compound & symmetry & system & theory & remark & result \\
\hline
bilayer NaTi2O4(OH) & - & - & ML-r²SCAN+rVV10 & this method failed a lab check & work of separation 0.502 J/m² \\
cubic Co3Sn7 & Im-3m, no. 229 & - & ML-r2SCAN meta-GGA & - & mean linear thermal expansion at 300 K 15.7 ppm/K \\
CdTaPaO6 & R32 & - & ML-r2SCAN meta-GGA & - & mean electron effective mass 8.4 m_e \\
monoclinic NiCu6Sn & C2/m, no. 12 & (0 0 1) slab & ML-r2SCAN meta-GGA & - & surface energy 1.31 J/m2 \\